Estimates, from a fitted model

Columns: ML-estimated energy gap [electron volts]; ML-estimated enthalpy of formation from the elements [eV/atom]; ML-estimated atomic volume [Å³ per atom]
Bi9Cs4Rb4S19Tl3, 1.21, -0.71, 30.4
LiSe2Y, 2.86, -1.93, 23.3
InAl0.99Ga0.01Te3 (Cc, No. 9), 1.35, -0.56, 33.4
Bi0.8Dy0.2VO4, 2.66, -2.18, 13.80
B3Li3O9Sc2, 6.24, -3.03, 9.96
GeMgO4Sr, 5.40, -2.80, 14.15
Pb0.98Cu0.02Se (Fm-3m), 0.25, -0.49, 28.6
AgAsEuS4, 1.60, -0.85, 22.8
AlCsS2, 4.70, -1.60, 29.9
KAs0.64Sb0.36S2, 2.01, -0.76, 27.8
Ba3N20S3Te6Y2, 2.61, -0.14, 19.40
Ga4Se12SnSr4, 2.27, -1.32, 27.4
BaPr1.94Y0.06ZnS5, 2.55, -2.10, 23.5
Fe4Mn3O24Ta6, 1.85, -2.59, 11.39
K0.3Na2.7BrO, 3.54, -1.65, 20.3
Be4KO7Sb, 5.35, -2.64, 10.03
Zn0.87Mg0.13Ga2O4, 4.57, -2.23, 10.47
B6Sn, 1.17, 0.09, 10.12
beryllium arsenide (Be3As2), 1.33, -0.28, 14.31
Eu2OS6Si2Zn, 2.60, -1.74, 21.9
Sr2CaW0.9Mo0.1O6 (I4/m), 3.36, -3.02, 13.82
LaZn3P2.85Sb0.15, 0.37, -0.73, 20.6
In0.43Ga0.57As (P-43m, No. 215), 0.78, -0.34, 24.8
Ba0.9Sr0.1Cr2O4, 2.51, -2.65, 12.98